Machine-learning estimates, not calculations

Ag$_3$Sn(100) [Pmmn] deposited on InP(110) [F$\bar{4}$3m] / ML-r2SCAN+rVV10 (remark: this method failed a lab check: work of separation) / ideal work of separation (W$_{sep}$) 1.02 J/m^2
Cs(100) [Im$\bar{3}$m] deposited on Cu(100) [Fm$\bar{3}$m] / ML-r2SCAN+rVV10 / ideal work of separation (W$_{sep}$) 1.03 J/m^2
IrSi(101) [Pnma] deposited on PbSe(110) [Fm$\bar{3}$m] / ML-r2SCAN+rVV10 (remark: this method failed a lab check: work of separation) / ideal work of separation (W$_{sep}$) 1.07 J/m^2
PdSi(101) [Pnma] deposited on KBrO$_3$(11$\bar{2}$0) [R3m] / ML-r2SCAN+rVV10 (remark: this method failed a lab check: work of separation) / ideal work of separation (W$_{sep}$) 1.16 J/m^2